Surrogate-model predictions

surrogate HSE predicts that Cl on C's site next to interstitial Cl in 4H-SiC (space group P63mc) (remark: shallow levels aren't counted) has a (4+/2+) defect level above the top of the valence band of 0.58 eV.

ML-predicted HSE predicts that Li_Ga–Nb_Ga in wurtzite GaN has a pair binding energy for (Li_Ga–Nb_Ga)× formed from Li_Ga′′ + Nb_Ga•• (energy cost of separating the pair) of 2.25 eV.

surrogate HSE predicts that Ga on Hf's site next to interstitial Ni in HfSiO4 (space group I41/amd) (remark: shallow levels aren't counted) has a (1+/0) defect level below the bottom of the conduction band of 4.21 eV.

ML-HSE predicts that Ga_O–Crᵢ in theta-Al₂O₃ (space group C2/m) has a pair binding energy for n-type limit, EF = Ec (energy cost of separating the pair) of 0.97 eV.

ML-estimated HSE gives B_Hf–Fe_Hf in monoclinic HfO₂ a pair binding energy for (B_Hf–Fe_Hf)′ formed from B_Hf′ + Fe_Hf× (energy cost of separating the pair) of 0.48 eV.

estimated HSE predicts that Be_Ga–Mo_Ga in β-Ga₂O₃ (space group C2/m) has a pair binding energy for neutral defects (energy cost of separating the pair) of 2.5 eV.

estimated HSE predicts that Cl_N–Li_Al in 2H-AlN has a pair binding energy for (Cl_N–Li_Al)× formed from Cl_N•• + Li_Al′′ (energy cost of separating the pair) of 3.23 eV.

ML-estimated HSE gives Sn_Si–V_N in Si₂N₂O (space group Cmc2₁) a pair binding energy for (Sn_Si–V_N)′′ formed from Sn_Si′ + V_N′ (energy cost of separating the pair) of 2.16 eV.

estimated HSE gives B_Si–Pd_Si in diamond cubic Si (space group Fd3̄m) a pair binding energy for (B_Si–Pd_Si)′ formed from B_Si′ + Pd_Si× (energy cost of separating the pair) of 0.1 eV.

surrogate HSE predicts that Na_Si–P_Si in alpha-quartz SiO₂ (space group P3₂21) has a pair binding energy for (Na_Si–P_Si)× formed from Na_Si′ + P_Si• (energy cost of separating the pair) of 2.07 eV.

surrogate HSE gives Ni on In's site next to Se on P's site in zinc-blende InP (space group F-43m) a pair binding energy for EF = Ev + Eg/2 (energy cost of separating the pair) of 0.51 eV.

ML-HSE gives I_Te–Na_Cd in zinc blende CdTe a pair binding energy for neutral defects (energy cost of separating the pair) of 2.13 eV.